These calculated values have been blurred a little, so none is exact

Crystal, Space group, System, Functional, Remark, Result
Al2O3, R-3c, "Cr migration by the interstitial mechanism, corundum, charge +3, unpaired electrons: 3", approximate r²SCAN, "1 of the search's elastic bands or relaxations gave no result, which could hide a lower path", migration barrier along [0 0 1] 3.53 eV
monoclinic HZO, Pc, "vacancy–La complex (V_{O}–La_{Hf}), an ordered alloy", approximate HSE06, -, ε(-2/-1) − Ev 4.96 eV
monoclinic HfO2, P21/c, Si on Hf's site next to Ta on Hf's site, approximate HSE06, -, "pairing energy (Si_{Hf} (q = 0) + Ta_{Hf} (q = 0) -> (Si_{Hf}-Ta_{Hf}) (q = 0), > 0 is attractive) 0.45 eV"